Estimates, from a fitted model

# ML-estimated band gap energy [eV]; ML-estimated highest zone-centre phonon frequency [cm⁻¹]; ML-estimated thermal conductivity [W/(m K)]
Mg0.01Cd0.99Te = 1.5, 177, 3.8
Rb4Pb2O5 = 1.8, 513, 1.0
Dy0.58TeSb0.42Cl [#62] = 1.3, 239, 0.76
CuTiSe2 [P-3m1] = 0.49, 298, 1.4
KHoI6Pb = 2.8, 146, 0.41
GaN0.87Sb0.13 = 1.6, 678, 19
Fe0.8Eu0.2Se2Ag = 0.47, 257, 0.9
CdCr2Se3.76Te0.24 = 1.2, 288, 2.6